Values estimated by a neural network for known or invented materials

[ML-r²SCAN+rVV10] InScSe3 (P21/m), (001) slab: ionization potential (IP) = 6.29 eV
[ML-DFT-r2SCAN] LiCs2CoF6 (Fm-3m), (110) slab: ionization potential (IP) = 6.41 eV
[ML-DFT-r2SCAN] Mg3CdO4 (Pmmn), (100) surface: ionization potential (IP) = 5.16 eV
[ML-DFT-r2SCAN] Hf3WN6 (Cmc21), (310) slab: ionization potential (IP) = 5.21 eV
[ML-DFT-r2SCAN] Ca2UN3 (Cmme), (001) slab: ionization potential (IP) = 2.29 eV
[ML-DFT-r2SCAN] NaSi2AgB2O8 (Cc), (001) slab: ionization potential (IP) = 5.84 eV
[ML-r²SCAN+rVV10] N10H17 (R3), (11-20) slab: ionization potential (IP) = 4.53 eV
[ML-r²SCAN+rVV10] ZnSe (P4/nmm), (001) slab: ionization potential (IP) = 5.82 eV
[ML-DFT-r2SCAN] GdCrO3 (C2/m), (100) surface: ionization potential (IP) = 4.44 eV
[ML-r²SCAN+rVV10] K2Li2ThTe4 (C2/m), (001) slab: ionization potential (IP) = 3.25 eV
[ML-DFT-r2SCAN] Li6Cr3Co3Se8S4 (P-1), (011) slab: ionization potential (IP) = 5.04 eV
[ML-DFT-r2SCAN] Y8BiGa7O24 (P-1), (110) slab: ionization potential (IP) = 5.75 eV